## C22H8F14N2O4 (#2)
ML-r2SCAN+rVV10 results
tensile modulus: 16.6 GPa

## Zr4NiO2 (Cmcm)
ML-r2SCAN meta-GGA results
tensile modulus: 223 GPa

## Sr2Mg2As2O (#139)
ML-r2SCAN meta-GGA results
tensile modulus: 114 GPa

## Fe2(SeO3)2(SeO4) (Cmc21)
ML-r2SCAN+D4 results
tensile modulus: 68 GPa

## Mg6NbO8 (#67)
ML-r2SCAN meta-GGA results
tensile modulus: 243 GPa

## Y5Pt2Ag (#140)
ML-r2SCAN meta-GGA results
tensile modulus: 45.0 GPa

## K2MnS2 (#72)
ML-r2SCAN meta-GGA results
tensile modulus: 30.5 GPa

## Na2Ca5O4S8 (#164)
ML-r2SCAN+rVV10 results
tensile modulus: 70 GPa